| formula | symmetry | functional | estimated band gap [eV] |
|---|---|---|---|
| Y3RhIn2Ba3 | P-62m | ML-r2SCAN | 0.00 |